Estimates only: a machine-learned model predicted what each named method would give, and no value below is a calculation or measurement. Some random noise has been added.

For reference, the surrogate r2SCAN interfacial work of separation for Ir(111) on fluorite-type CeO2(111) with 9.0 F atoms per square nanometre where the two meet (remark: not checked against measurements) is 1.44 J/m².
Surrogate r2SCAN | Ti(0001) on YF3(001) (β-YF3 structure) with Zr at a dose of 8.0e14 cm^-2 trapped beneath the film (remark: not checked against measurements) | work of adhesion (energy per area to part the interface into relaxed surfaces, leaving the impurity where the energy is lower) | about 1.25 J/m2
For Bi(0001) on MnP-type NiSi(111) with 1.1e15 S atoms per square centimetre where the two meet (remark: not checked against measurements), the impurity-modified work of separation expected from surrogate r2SCAN is 0.3 J/m2.
The table lists the surrogate r2SCAN+rVV10 separation energy per unit area (after relaxation, impurity kept on the side that minimizes the energy) for Hf-ended orthorhombic perovskite-type SrHfO3(101) coated with RuAl(110), with B at an areal density of 6.8 nm^-2 at the boundary (remark: this method failed a lab check: a work of adhesion's change between two substrates) as about 2.2 J/m².
The interfacial work of separation obtained with surrogate r2SCAN for Ni(111) on RuO2(110) (rutile structure) with S at a dose of 2.6e14 cm^-2 where the two meet (remark: not checked against measurements) is 0.78 J/m².
In the case of the Au(001)/rock salt-type TaC(001) stack with O at 12.6 atoms per nm² between the layers (remark: not checked against measurements), the relaxed work of separation (impurity left on the energetically preferred surface) from surrogate r2SCAN is 0.3 J/m².
For the Pd(111)/ZnO(11-20) (wurtzite structure) junction incorporating 1.3e15 C atoms per square centimetre (remark: this method failed a lab check: a work of adhesion's change between two substrates), surrogate r2SCAN+rVV10 gives the work of separation as 0.9 J/m².
What does surrogate r2SCAN give for the work of adhesion (energy per area to part the interface into relaxed surfaces, leaving the impurity where the energy is lower) of Co(0001) on rutile-type TiO2(100) with a sheet density of 1.4e15 N atoms per cm² trapped beneath the film (remark: not checked against measurements)? 0.13 J/m².
The surrogate r2SCAN value of the relaxed work of separation (impurity left on the energetically preferred surface) for an interface holding 0.22 ML of C between Cu(111) and B-ended rhenium diboride-type ReB2(0001) (remark: not checked against measurements) is about 1.70 J/m².
With surrogate r2SCAN+rVV10, the relaxed adhesion energy (work per area to split the interface, minimized over which surface keeps the impurity) for YF3(111) (β-YF3 structure) coated with Ag(111), with 3.4 atoms of Mg per square nanometre at the boundary (remark: this method failed a lab check: a work of adhesion's change between two substrates) is 1.2 J/m².
For the Nb(110)/Ta-ended CuAl2-type Ta2B(001) interface after the addition of 1.2e15 Zr atoms per square centimetre (remark: this method has passed no lab check, and failed one on pairs that react), the relaxed work of separation at the surrogate r2SCAN+rVV10 level of theory is 3.72 J/m².
Surrogate r2SCAN+rVV10 predicts the work of separation for the Na(110)-on-Si-ended FeSi-type CoSi(111) interface carrying H at 1.10 monolayer coverage (remark: this method has passed no lab check, and failed one on pairs that react) to be 1.19 J/m2.
